Surrogate-model predictions

monoclinic HfO2, indium on the hafnium site paired with iron on the hafnium site
functional: ML-predicted DFT-HSE06
pair binding energy (energy released on pairing) for Fe_Hf (q = +1) + In_Hf (q = 0) → (Fe_Hf–In_Hf) (q = +1): 0.36 eV

alpha-Al2O3, yttrium on the aluminum site paired with rhenium on the aluminum site
functional: ML-predicted DFT-HSE06
remark: shallow levels aren't counted
ε(+4/+3) − Ev: 0.77 eV

4H-SiC (P63mc), K on C's site next to Ti on Si's site
functional: estimated DFT-HSE06
remark: shallow levels aren't counted
Ec − ε(-2/-3): 0.56 eV

rutile GeO2, sodium at an interstitial site paired with iron at an interstitial site
functional: estimated DFT-HSE06
pair binding energy (energy released on pairing) for Fe_i (q = 0) + Na_i (q = +1) → (Fe_i–Na_i) (q = +1): 0.32 eV

baddeleyite (ZrO2), zirconium vacancy paired with carbon on the zirconium site
functional: ML-estimated DFT-HSE06
pair binding energy (energy released on pairing) for C_Zr (q = -2) + V_Zr (q = -4) → (C_Zr–V_Zr) (q = -6): -0.19 eV

wurtzite AlN (P6_3mc, hexagonal), manganese on the aluminum site paired with calcium on the aluminum site
functional: ML-estimated DFT-HSE06
pair binding energy (energy released on pairing) for neutral defects: 1.13 eV

low quartz (SiO2), zinc on the silicon site paired with tellurium on the oxygen site
functional: ML-predicted DFT-HSE06
remark: shallow levels aren't counted
ε(+2/+1) − Ev: 1.62 eV

bixbyite In2O3 (Ia-3), Sc on In's site next to Si on O's site
functional: estimated DFT-HSE06
remark: shallow levels aren't counted
ε(0/-1) − Ev: 2.57 eV